Predictions of a model fitted to DFT for possibly hypothetical materials:

Calculations on tetragonal Y4Hf3Zr4Ti6P11 [I4/m, No. 87] with ML-r²SCAN yield a reflectance (λ = 450 nm) of 43.7 %.
Calculations on tetragonal Mg5Ni4Au [P4/mmm, No. 123] with ML-r²SCAN yield a reflectance (λ = 450 nm) of 55.4 %.
Calculations on orthorhombic Nb3Ga8MoRh4 [Imma, No. 74] with ML-r²SCAN yield a reflectance (λ = 450 nm) of 50.2 %.
Calculations on Ge3Ga5 [Pmm2] with ML-r²SCAN yield a reflectance (λ = 450 nm) of 66.3 %.
Calculations on orthorhombic Ni5Ga6 [Immm, No. 71] with ML-r²SCAN yield a reflectance (λ = 450 nm) of 42.3 %.
Calculations on tetragonal Ti5AuZn4 [P4/mmm, No. 123] with ML-r²SCAN yield a reflectance (λ = 450 nm) of 48.7 %.
Calculations on orthorhombic MgIrCuZn [Pmmm, No. 47] with ML-r²SCAN yield a reflectance (λ = 450 nm) of 49.6 %.
With ML-r²SCAN, we obtain for Ti2MnMoPRh4 [P-62m] a reflectance (λ = 450 nm) of 56.9 %.
Calculations on Ce2Mg6Hg [C2/m] with ML-r²SCAN yield a reflectance (λ = 450 nm) of 57.2 %.
Calculations on cubic Ho3Ni6In2 [Im-3m, No. 229] with ML-r²SCAN yield a reflectance (λ = 450 nm) of 52.4 %.
Calculations on Ca2Ni3RuSi4 [P-4m2] with ML-r²SCAN yield a reflectance (λ = 450 nm) of 48.3 %.
With ML-r²SCAN, we obtain for hexagonal Sc3RhB2 [P63/mmc, No. 194] a reflectance (λ = 450 nm) of 47.5 %.